Every entry in this file is a machine-learned estimate of what the listed functional would return, not a calculated or measured result. Some random noise has been added.

The interstitial-to-cluster binding energy for the zinc interstitial attached to a single Zn3V defect in diamond-cubic Ge (Fd-3m) (remark: all defects neutral), according to estimated HSE06, is 2.68 eV.
The estimated HSE06 result for the E_bind for neutral pair from neutral constituents (energy released on pairing) of a substitutional beryllium impurity at the silicon site adjacent to a substitutional niobium impurity at the germanium site in zincblende SiGe (an ordered alloy) is about 1.3 eV.
If you need the cluster binding energy (isolated neutral vacancy and dopants minus the neutral cluster) for the vacancy-centred BiP2V cluster in diamond-cubic germanium (Fd-3m, no. 227), estimated HSE06 gives 4.8 eV.
The table lists the estimated HSE06 capture energy (drop in energy on adding one neutral interstitial to the neutral cluster) for tungsten at an interstitial site held at a vacant site bordered by one As in substitutional positions in Si-I as 3.34 eV.
With exchange and correlation described by estimated HSE06, the complex binding energy (positive if bound) for neutral defects for a defect pair of a Be-for-Si substitution and an O-for-Ge substitution (Be(Si)–O(Ge)) in zinc-blende SiGe (ordered alloy phase) is 1.8 eV.
Result for the aluminum–yttrium complex (Al_i–Y_Ge) in diamond-cubic germanium, estimated HSE06 level, E_bind (neutral defects, energy cost of separating the pair): 3.26 eV.
Within estimated HSE06, the overall binding energy for a vacancy with one Sb and two N on neighbouring lattice sites in diamond cubic elemental silicon (remark: all defects neutral) comes to about 6.36 eV.
For the Na$_\text{i}$–Sr$_\text{Si}$ pair in diamond cubic Si (Fd$\bar{3}$m), we find the estimated HSE06 pairing energy (neutral defects, positive = bound) to be 2.1 eV.
Q: What is the estimated HSE06 total association energy (energy released when the vacancy and all dopants come together, all species neutral) for a cluster of one Al and two Zn substituted next to a vacancy in diamond-cubic Ge (Fd-3m)? A: about 2.64 eV.
Here the binding energy (positive if they attract) (between neutral defects) for the sulfur-aluminum pair (S_i–Al_Ge) in zinc-blende SiGe (ordered alloy phase) is given by estimated HSE06 as about 0.85 eV.
The table lists the estimated HSE06 vacancy-dopant cluster binding energy (amount by which the neutral cluster lies below all its isolated neutral parts) for a vacancy with two B and two Bi on neighbouring lattice sites in diamond-cubic Ge (Fd-3m) as 4.0 eV.
In this work, the binding energy of the complex (positive = bound) for neutral pair from neutral constituents for C on Ge's site next to Na on Ge's site in diamond-cubic Ge (Fd-3m) at the estimated HSE06 level is 1.1 eV.
Estimated HSE06 | a single Ge4V defect in silicon-I with an extra gold atom between lattice sites attached (remark: all defects neutral) | binding energy of the added interstitial | 4.8 eV
For the Ge2CV cluster in Si-I, the cluster binding energy (isolated neutral vacancy and dopants minus the neutral cluster) expected from estimated HSE06 is 1.44 eV.
